Machine-learning estimates, not calculations

1. SiC (F-43m), 0 state of O on Si moving with a neighbouring V_Si, 3C: ML-r2SCAN rate-limiting migration barrier 7.19 eV